ML-HSE06 gives MgCuF6 (space group P-1, no. 2) an ion-clamped dielectric constant of 3.21.

ML-r²SCAN predicts that a neutral Ti vacancy in HfTi3N (space group C2/m) (Ti-rich) has an E_f of 2.90 eV.

ML-r²SCAN gives the SiO2/MnNb interface (remark: a learned potential made the glass; this method failed a lab check) an effective metal work function of 3.98 eV.

ML-r2SCAN+rVV10 gives the (0 1 1) K2TcGdCl5 surface (space group Pnma, no. 62) a surface energy of 0.27 J/m².

ML-r2SCAN with HSE06's shift gives non-crystalline TiLaOx (Ti:La = 64:36) (remark: a learned potential made the glass; this method failed a lab check) an estimated Tauc optical gap of 4.35 eV.

ML-r²SCAN predicts that Hf2V2CoTe9 (space group P2/m, no. 10) has a plasma energy of 1.66 eV.

ML-r2SCAN with HSE06 band edges predicts that ScNiGa2 on SiGe(001) (remark: this method failed a lab check) has an n-type SBH of 0.39 eV.

ML-r2SCAN with HSE06 band edges gives ZrCr2/Ga2AsSb(001) (remark: this method failed a lab check) an n-type SBH of 0.09 eV.

ML-GGA-PBEsol gives the (1 3 1) LaZr4Al surface (space group Cmmm, no. 65) a work function Φ of 3.72 eV.

ML-r2SCAN0 gives BiCd2SbO6 (space group R3) an estimated band gap of 4.23 eV.

ML-r²SCAN predicts that the Al2O3/Zr3Pd interface (remark: a learned potential made the glass) has an unrelaxed W_sep of 3.32 J/m².

ML-r2SCAN+rVV10 with HSE06 band edges predicts that the BeO(10-10) [P6_3mc]/ZnGa2O4(100) [Fd-3m] heterojunction has a ΔE_v (BeO relative to ZnGa2O4) of 0.67 eV.

ML-r²SCAN gives the dilute limit of Cu doping in bct indium an enthalpy of solution from the pure element of 0.77 eV.

ML-r2SCAN+U predicts that K2BaNi2TeO9 (space group P6_3/mmc, no. 194) has a ΔH_f of -1.56 eV per atom.

ML-r2SCAN with HSE06 band edges gives the Te_As defect in Cu6Zn3As4S12 (space group R3, no. 146) (remark: further charges may be stable) a transition level ε(1+/0) measured from the VBM of 0.56 eV.

ML-r²SCAN predicts that Ag2CaO2 (space group P21/c) has a shear modulus μ of 24.2 GPa.